Surrogate-model predictions

Compound	Theory	Remark	Work of separation [J/m²]
HoRh(110) [Pm-3m] deposited on MoP(10-11) [P-6m2]	ML-r²SCAN+rVV10	-	3.28
CaBr2(010) [Pnnm] deposited on PbCl2(100) [Pnma]	ML-r²SCAN+rVV10	-	0.3
F-43m CdS(110) on R-3m TlBiS2(10-14)	ML-r²SCAN+rVV10	-	0.71
Cmc21 Sr2Nb2O7(010) on P-4m2 AlInAs2(100) [zincblende (110)]	ML-r²SCAN+rVV10	-	1.21
Zr(0001) [P63/mmc] deposited on BaHI(001) [P4/nmm]	ML-r²SCAN+rVV10	this method failed a lab check: work of separation	0.73
CaIn2P2(0001) [P63/mmc] deposited on Ba3P2O8(0001) [R-3m]	ML-r²SCAN+rVV10	-	0.28
Pt(111) [Fm-3m] deposited on MoO3(100) [Pnma]	ML-r²SCAN+rVV10	this method failed a lab check: work of separation	0.71
NbN(10-10) [P-6m2] deposited on LuRh2(100) [Fd-3m]	ML-r²SCAN+rVV10	-	2.76
TaO2(100) [P42/mnm] deposited on SeO2(100) [P42/mbc]	ML-r²SCAN+rVV10	this method failed a lab check: work of separation	1.03
ZnGa2Se4(100) [I-4] deposited on YFeO3(001) [Pnma]	ML-r²SCAN+rVV10	-	0.48
V3Sn(100) [Pm-3n] deposited on SrSe(100) [Fm-3m]	ML-r²SCAN+rVV10	this method failed a lab check: work of separation	0.98
Pm-3m PrB6(111) on Immm V3B4(001)	ML-r²SCAN+rVV10	-	3.28
Im-3m Ta(111) on Fm-3m Rb2PtCl6(111)	ML-r²SCAN+rVV10	this method failed a lab check: work of separation	1.77
P-421m BaSe3(100) on P42/ncm AuI(001)	ML-r²SCAN+rVV10	-	0.21
Dy(0001) [P63/mmc] deposited on Co2MnSn(111) [Fm-3m]	ML-r²SCAN+rVV10	-	3.84
IrGe4(10-11) [P3121] deposited on LaMg2(100) [Fd-3m]	ML-r²SCAN+rVV10	-	2.6